Surrogate-model predictions

With ML-estimated r2SCAN+rVV10, we obtain for Al (111) with a SmRh (100) overlayer a work of separation W_sep of 4.2 J/m2.
With ML-estimated r2SCAN+rVV10, we obtain for SrMg2As2 (0001) with a cubic GaN (110) overlayer a work of separation W_sep of 1.4 J/m2.
Calculations on LaGaO3 (110) with an YPd3 (111) overlayer with ML-estimated r2SCAN+rVV10 (remark: this method failed a lab check: work of separation) yield a work of separation W_sep of 1.7 J/m2.
Calculations on TaN (10-10) (P-6m2) with a VRh3 (100) overlayer with ML-estimated r2SCAN+rVV10 yield a work of separation W_sep of 3.4 J/m2.